monoclinic Pd6Ga22Zn5La6Ca9 (Pm) by ML-r2SCAN → plasma frequency 2.54 eV
Ti3GeC2 (P63/mmc) by ML-r2SCAN → plasma frequency 4.37 eV
MoCoRhIn (C2/m) by ML-r2SCAN → plasma frequency 3.09 eV
Ti5Nb2Mo5 (C2/m) by ML-r²SCAN, from the Fermi surface → mean plasma frequency 3.77 eV
trigonal Cu4Pd7Y (P-3m1) by ML-r2SCAN → plasma frequency 4.02 eV
TaMnNiPtAu4 (P-3m1) by ML-r2SCAN → plasma frequency 4.01 eV
S4In2Sn5 (P2/m) by ML-r2SCAN → plasma frequency 2.88 eV
tetragonal ZnCu2Pt3H2 (P4/mmm) by ML-r2SCAN → plasma frequency 6.03 eV
cubic Sn2Zr6N (Fm-3m) by ML-r2SCAN → plasma frequency 2.47 eV
NiPt2Ge4 (C2/m) by ML-r2SCAN → plasma frequency 4.84 eV
rhombohedral La4C2Ge (R-3m) by ML-r²SCAN+rVV10 → plasma frequency 2.07 eV
orthorhombic WLa2N3 (Pmm2) by ML-r2SCAN → plasma frequency 3.21 eV
cubic Al16Pt7Mg6 (Fm-3m) by ML-r2SCAN → plasma frequency 3.33 eV
V5Cr3Fe11Mo8Pt17 (P-6m2) by ML-r2SCAN → plasma frequency 2.48 eV
monoclinic Mn2Y2B2N (C2/m) by ML-r2SCAN → plasma frequency 2.31 eV
tetragonal PdPtAgSb (P4/nmm) by ML-r²SCAN, from the Fermi surface → mean plasma frequency 5.96 eV
trigonal La2BeInB5Au2 (P3m1) by ML-r2SCAN → plasma frequency 3.72 eV
Ta4V2Bi3Rh3 (P4/mmm) by ML-r2SCAN → plasma frequency 2.84 eV
Ba6Sr3Y2Ni (I4/mmm) by ML-r2SCAN → plasma frequency 1.50 eV
Hf2NiP2CuAl2 (P-4m2) by ML-r2SCAN → plasma frequency 3.76 eV
monoclinic DyY3Si10Rh6 (C2/c) by ML-r2SCAN → plasma frequency 2.50 eV
Th5Tc3 (P63/mcm) by ML-r²SCAN+rVV10 → plasma frequency 2.97 eV
Sc5AlGa3 (P63/mcm) by ML-r2SCAN → plasma frequency 2.22 eV
orthorhombic Ni3Fe2Ga3V2MnTi (Cmm2) by ML-r2SCAN → plasma frequency 2.17 eV